# A fitted model's guesses (not calculations)

| formula | space group | case | functional | remark | result |
|---|---|---|---|---|---|
| 2L-ThTe<sub>2</sub> | - | - | ML-r2SCAN+rVV10 | this method failed a lab check | work of separation 0.255 J/m2 |
| hexagonal La<sub>3</sub>CuGeSe<sub>7</sub>(10-10) surface | P6<sub>3</sub> | - | ML-DFT (r2SCAN) | - | ionization potential 5.38 eV |
| VSi/a-HfSiO<sub>4</sub> stack | - | - | ML-DFT (r2SCAN) | a learned potential made the glass; this method failed a lab check | effective work function (EWF) 4.39 eV |
| Ca4AsNSe | No. 107 | - | ML-DFT (r2SCAN) | - | estimated VBM–CBM gap 1.47 eV |
| Tc<sub>3</sub>Si/a-Al<sub>2</sub>O<sub>3</sub> stack, with 4.5 interfacial O atoms per nm² | - | - | ML-DFT (r2SCAN) | a learned potential made the glass | unrelaxed work of separation 2.12 J/m2 |
| tetragonal Rb<sub>2</sub>Ni<sub>2</sub>Si<sub>2</sub>O<sub>7</sub> | P-42m | neutral O vacancy, O-rich regime | ML-r2SCAN+U | - | energy of formation 5.38 eV |
| hexagonal CoGeMoP<sub>3</sub> | P-62m | - | ML-DFT (r2SCAN) | - | incompressibility 161 GPa |
| amorphous Nb67Ti15Si10W8 oxide | - | - | ML-DFT (r2SCAN) | a learned potential made the glass | ε(0) 19.4 |